{"formula": "Gd3CF5", "sg": "C2/c, #15", "xc": "ML-r²SCAN+rVV10", "electron band mass [mₑ]": 5.3}
{"formula": "KAl(SnO3)F2", "sg": "P-62c", "case": "Al vacancy, in the growth that favours it most", "xc": "ML-r²SCAN with HSE06 band edges", "remark": "further charges may be stable", "defect formation energy at mid-gap [eV]": 5.53}
{"formula": "La2PuCr2W3O16", "sg": "P2, #3", "xc": "ML-r²SCAN+U", "electron band mass [mₑ]": 9.0}
{"formula": "crystalline W3Tc gate on a-HfO2", "xc": "ML-DFT (r2SCAN)", "remark": "a learned potential made the glass; this method failed a lab check", "gate electrode EWF [eV]": 4.08}
{"formula": "solid solution of bromine in ruthenium at a temperature of 750 K", "xc": "ML-DFT (r2SCAN)", "free energy of solute segregation to grain boundaries [eV]": -1.55}
{"formula": "1L-MoTe2/Pb(110) interface", "xc": "ML-r²SCAN+rVV10 with HSE06 band edges", "remark": "this method failed a lab check", "Schottky barrier to the conduction band [eV]": 0.42}
{"formula": "V3Cr2FeNi5Rh4", "sg": "Pm", "xc": "ML-DFT (r2SCAN)", "predicted VBM–CBM gap [eV]": 0.00}
{"formula": "MgGeN2(010) on top of AgInO2(01-12)", "xc": "ML-r²SCAN+rVV10 with HSE06 band edges", "VBO (MgGeN2 relative to AgInO2) [eV]": -0.32}
{"formula": "Pd(111) on rutile-type SnO2(100)", "xc": "ML-r²SCAN+rVV10 with HSE06 band edges", "Schottky barrier to the conduction band [eV]": 0.09}
{"formula": "BaBiSbO6", "sg": "P-31c, #163", "case": "Sn-for-Bi substitution (SnBi)", "xc": "ML-r²SCAN with HSE06 band edges", "remark": "further charges may be stable", "(+/0) donor level above the valence band [eV]": 0.95}
{"formula": "Ir4YAg5", "sg": "P4/mmm, #123", "xc": "ML-DFT (r2SCAN)", "Drude plasma energy ħΩ_p [eV]": 4.83}
{"formula": "ZrPt14Al", "sg": "Cmmm", "case": "(011) surface", "xc": "ML-DFT (r2SCAN)", "specific surface energy [J/m^2]": 1.84}